Surrogate-model predictions

Crystal, Symmetry, System, Functional, Result
zinc-blende gallium(III) arsenide, #216, Na_Ga-Se_As complex, surrogate DFT-HSE06, binding energy of the complex for Na_Ga^{-1} + Se_As^{+1} -> (Na_Ga-Se_As)^{0} (energy released on pairing) 0.88 eV
diamond (carbon), -, Sb_C-Ni_i complex, ML-predicted DFT-HSE06, binding energy of the complex for Sb_C^{+1} + Ni_i^{-1} + e⁻ -> (Sb_C-Ni_i)^{-1} (energy released on pairing) 2.17 eV
zinc-blende Si0.5Ge0.5, -, "K_Si-P_Ge complex, ordered alloy phase", ML-estimated DFT-HSE06, binding energy of the complex for K_Si^{-1} + P_Ge^{+1} -> (K_Si-P_Ge)^{0} (energy released on pairing) 1.52 eV
β-gallia, #12, C_O-N_O complex, ML-estimated DFT-HSE06, binding energy of the complex for C_O^{+4} + N_O^{+1} -> (C_O-N_O)^{+5} (energy released on pairing) 0.79 eV
monoclinic hafnium dioxide, -, Ti_Hf-Cu_i complex, ML-DFT-HSE06, binding energy of the complex for Ti_Hf^{0} + Cu_i^{+3} -> (Ti_Hf-Cu_i)^{+3} (energy released on pairing) 0.52 eV
cubic indium sesquioxide, -, Ca_In-S_O complex, ML-predicted DFT-HSE06, binding energy of the complex for Ca_In^{-1} + S_O^{+4} -> (Ca_In-S_O)^{+3} (energy released on pairing) 2.25 eV
alpha-Al2O3, R-3c, B on Al's site next to Fe on Al's site, ML-predicted DFT-HSE06, binding energy of the complex for B_Al^{-2} + Fe_Al^{-2} -> (B_Al-Fe_Al)^{-4} (energy released on pairing) -0.14 eV
cubic boron monoarsenide, -, Ag_B-Ga_B complex, ML-DFT-HSE06, binding energy of the complex for Ag_B^{+1} + Ga_B^{0} -> (Ag_B-Ga_B)^{+1} (energy released on pairing) 0.02 eV
baddeleyite (zirconium oxide), -, Al_Zr-W_Zr complex, surrogate DFT-HSE06, binding energy of the complex for Al_Zr^{-1} + W_Zr^{0} -> (Al_Zr-W_Zr)^{-1} (energy released on pairing) 0.11 eV
quartz (silicon dioxide), #154, S_O-F_i complex, surrogate DFT-HSE06, binding energy of the complex for S_O^{+2} + F_i^{+1} -> (S_O-F_i)^{+3} (energy released on pairing) 2.83 eV
rutile stannic oxide, #136, Ga_Sn-Na_i complex, ML-DFT-HSE06, binding energy of the complex for Ga_Sn^{0} + Na_i^{+1} -> (Ga_Sn-Na_i)^{+1} (energy released on pairing) 0.35 eV
germanium-I, -, B_Ge-F_i complex, surrogate DFT-HSE06, binding energy of the complex for Fermi level in the middle of the gap (energy released on pairing) 0.21 eV
cuprite dicopper oxide, -, N_O-Si_Cu complex, ML-predicted DFT-HSE06, binding energy of the complex for neutral pair from neutral constituents (energy released on pairing) 2.06 eV
2H-tungsten disulphide, #194, C_S-La_W complex, ML-DFT-HSE06, binding energy of the complex for C_S^{-1} + La_W^{-1} -> (C_S-La_W)^{-2} (energy released on pairing) 0.19 eV
α-gallium(III) nitride, -, Ca_Ga-Sr_Ga complex, ML-DFT-HSE06, binding energy of the complex for neutral pair from neutral constituents (energy released on pairing) 0.4 eV
ceria (cerium(IV) oxide), #225, Mg_Ce-Ni_i complex, surrogate DFT-HSE06, binding energy of the complex for neutral pair from neutral constituents (energy released on pairing) 4.2 eV
boron nitride, #216, Ga_B-La_B complex, surrogate DFT-HSE06, binding energy of the complex for Ga_B^{0} + La_B^{+1} -> (Ga_B-La_B)^{+1} (energy released on pairing) 0.27 eV
tetragonal SrTiO3, I4/mcm, Be on Ti's site next to La on Sr's site, ML-predicted DFT-HSE06, binding energy of the complex for neutral pair from neutral constituents (energy released on pairing) 2.42 eV
2H-WSe2, P63/mmc, interstitial C next to interstitial O, ML-estimated DFT-HSE06, binding energy of the complex for C_i^{+2} + O_i^{0} -> (C_i-O_i)^{+2} (energy released on pairing) 0.89 eV
zinc-blende ZnS, -, F_i-H_i complex, ML-DFT-HSE06, binding energy of the complex for F_i^{-1} + H_i^{+1} -> (F_i-H_i)^{0} (energy released on pairing) 1.14 eV
rhombohedral LaAlO3, R-3c, F on O's site next to Ge on Al's site, ML-predicted DFT-HSE06, binding energy of the complex for Fermi level at the conduction band minimum (energy released on pairing) 0.57 eV
calcium difluoride, #225, Be_Ca-Na_Ca complex, surrogate DFT-HSE06, binding energy of the complex for Fermi level at the conduction band minimum (energy released on pairing) -0.55 eV
2H-molybdenum(IV) sulfide, #194, K_Mo-Se_S complex, estimated DFT-HSE06, binding energy of the complex for K_Mo^{0} + Se_S^{0} -> (K_Mo-Se_S)^{0} (energy released on pairing) 0.2 eV
β-carborundum, -, Al_Si-Cl_C complex, ML-estimated DFT-HSE06, binding energy of the complex for Al_Si^{-1} + Cl_C^{+1} -> (Al_Si-Cl_C)^{0} (energy released on pairing) 1.37 eV
diamond cubic Si, Fd-3m, B on Si's site next to Mg on Si's site, ML-DFT-HSE06, binding energy of the complex for B_Si^{-1} + Mg_Si^{-1} -> (B_Si-Mg_Si)^{-2} (energy released on pairing) 0.01 eV
zinc-blende ZnSe, F-43m, Ni on Zn's site next to interstitial C, ML-DFT-HSE06, binding energy of the complex for Ni_Zn^{0} + C_i^{-1} -> (Ni_Zn-C_i)^{-1} (energy released on pairing) 0.76 eV
alpha-beryllia, -, complex formed by a La atom occupying a Be lattice site and an interstitial vanadium atom, ML-DFT-HSE06, binding energy of the complex for La_Be^{+1} + vanadium_i^{+3} -> (La_Be-vanadium_i)^{+4} (energy released on pairing) -1.54 eV
wurtzite aluminium nitride, -, Cd_Al-Nb_Al complex, ML-estimated DFT-HSE06, binding energy of the complex for Cd_Al^{-1} + Nb_Al^{+2} -> (Cd_Al-Nb_Al)^{+1} (energy released on pairing) 1.18 eV
sinoite (disilicon dinitride oxide), -, B_Si-Sc_Si complex, ML-estimated DFT-HSE06, binding energy of the complex for B_Si^{0} + Sc_Si^{-1} -> (B_Si-Sc_Si)^{-1} (energy released on pairing) 0.74 eV
cubic gallium(III) phosphide, -, Be_Ga-Ni_i complex, ML-predicted DFT-HSE06, binding energy of the complex for Be_Ga^{-1} + Ni_i^{+2} -> (Be_Ga-Ni_i)^{+1} (energy released on pairing) 1.11 eV
indium gallium zinc oxide, #10, "Sc_Zn-H_i complex, ordered alloy phase", ML-estimated DFT-HSE06, binding energy of the complex for Fermi level in the middle of the gap (energy released on pairing) -0.22 eV
zinc-blende AlAs, F-43m, vacancy of Al next to interstitial Li, estimated DFT-HSE06, binding energy of the complex for Fermi level at the valence band maximum (energy released on pairing) 0.27 eV